ML estimates (not first-principles results):

At the ML-r2SCAN+rVV10 with HSE06 band edges level, the CsCl-type TlCl(110)/tetragonal HgCdTe2(100) [zincblende (110)] interface, coincidence cell 2 shows a valence band offset (film relative to the substrate) of -1.38 eV.
At the ML-r2SCAN+rVV10 level, double-layer BiSBr (remark: this method failed a lab check) shows an interlayer separation energy of 0.244 J/m².
At the ML-r2SCAN meta-GGA level, Bi2O6SnZn (space group R-3) shows an electron effective mass m* of 0.80 m_0.
According to ML-r2SCAN meta-GGA, CaF2LaO4Ta (space group P21/m) (remark: without LO-TO splitting) has an ω_max(Γ) of 823 1/cm.